Q: What does ML-DFT (r2SCAN) give for La4Si4O13 (P21)?
A: The average LO phonon energy is 51.9 meV.

Task: estimate the ML-DFT (r2SCAN) result for AlCa2SbO6 (F-43m).
Answer: average LO phonon energy 70.8 meV

Q: What does ML-DFT (r2SCAN) give for Cd2As3I (C2/c)?
A: The average LO phonon energy is 12.0 meV.

Task: estimate the ML-r2SCAN+rVV10 and r2SCAN result for YAsS3 (Pnma).
Answer: average LO phonon energy 30.3 meV

Task: estimate the ML-DFT (r2SCAN) result for ScSrO2Br (Cmcm).
Answer: average LO phonon energy 42.8 meV

Task: estimate the ML-DFT (r2SCAN) result for Ba2InTaO6 (C2/m).
Answer: average LO phonon energy 63.6 meV

Q: What does ML-DFT (r2SCAN) give for ZnP2H12C4O14 (P-1)?
A: The average LO phonon energy is 64.8 meV.

Task: estimate the ML-DFT (r2SCAN) result for SmInO3 (P63cm).
Answer: average LO phonon energy 64.5 meV